Compound	Space group	Case	Functional	Remark	Result
Ca$_{4}$Ge$_{6}$Ir$_{12}$W$_{4}$Zn	P4/mmm, #123	-	ML-r²SCAN	-	bulk modulus K 184 GPa
P6$_{3}$/mmc Ta$_{2}$AlC (0001)/Fm$\bar{3}$m SrO (100) Schottky contact	-	-	ML-r2SCAN+rVV10 with HSE06 band edges	this method failed a lab check	n-type SBH 0.76 eV
Se$_{8}$TaTi$_{3}$	R$\bar{3}$m, #166	-	ML-r²SCAN	-	bulk modulus K 28.2 GPa
SrTiO3	Pnma	O migration by the vacancy mechanism, charge: -2, path: the easiest	ML-r2SCAN on a learned potential's paths	-	E$_{m}$ 0.48 eV
Ho2Zr5Ir3	Cmc21	-	ML-r²SCAN	-	bulk modulus K 115 GPa
1L-WSSe (S side down)/NiSi$_{2}$ (111)	-	-	ML-r2SCAN+rVV10 with HSE06 band edges	this method failed a lab check	n-type SBH 0.54 eV
La$_{2}$Rh$_{12}$Si$_{7}$	P$\bar{6}$, #174	Rh and Si on each other's sites, charge: 0	ML-r²SCAN	-	energy required to interchange two atoms on nearby lattice sites 2.24 eV
I4/m Ti$_{5}$Te$_{4}$ (110)/P6$_{3}$/mmc WS$_{2}$ (0001) Schottky contact	-	-	ML-r2SCAN+rVV10 with HSE06 band edges	this method failed a lab check	n-type SBH 0.38 eV